Surrogate-model predictions

crystal	case	method	binding energy at E_F = the conduction band's bottom [eV]
zinc-blende ZnSe	nearest-neighbor pair of substitutional P on the Se sublattice and a Mg atom occupying a Zn site	surrogate HSE06	0.11